Predictions of a model fitted to DFT for known or invented materials (not calculations)

LaMnGe in Pnma
functional: ML-r2SCAN
maximum phonon gap width Δω_max: 3 cm-1

BaIn8Ga4Pt6S4 in Amm2
functional: ML-r2SCAN
real dielectric function ε1(633 nm): 6.1

Ba2MgHfS5 in Cmc21
functional: ML-r2SCAN+rVV10
vibrational Helmholtz energy A_vib at 100 K: 29.7 meV per atom

CsBiUO6 in Imma
functional: ML-r2SCAN
magnetization M: 0.000 μB per atom

NiRu4Cu3 in I4/mmm
functional: ML-r2SCAN
cohesion energy: 4.93 eV/atom

VFeP2 in Pmc21
functional: ML-r2SCAN
B: 135 GPa

KMnF3(100) [Pm-3m]/CdCN2(11-20) [R-3m] junction
functional: ML-r2SCAN+rVV10
interface dipole potential: 0.17 eV

MgPd3Sn2 in Cmcm
functional: ML-r2SCAN
ratio of bulk to shear moduli (K/G): 3.45

TlPb in P4/mmm
functional: ML-r2SCAN
Im ε_inter at ħω = 1 eV: 18.8

Ga2(SSe4)3 in P-3m1
functional: ML-r2SCAN+U
effective mass of holes in the a–b plane: 1.43 m_e

ordered Sr1.5Ca0.5SnO3 in P-3m1
functional: ML-r2SCAN
electron effective mass along c: 1.42 m_e

SrGa2SnTe6 in P1
functional: ML-r2SCAN+rVV10
first-order pressure coefficient of the electronic gap: -120 meV/GPa

MgPdC in R-3m
functional: ML-r2SCAN+rVV10
Young's modulus: 109 GPa

SrCu2Ga3 in P6/mmm
functional: ML-r2SCAN
R at λ = 450 nm: 56.9 %

Sn2TeS in P21/m
functional: ML-r2SCAN
hole density-of-states effective mass: 0.49 m_e

Ti2Ta4Ga3C3 in P21
functional: ML-r2SCAN
cohesion energy: 6.75 eV/atom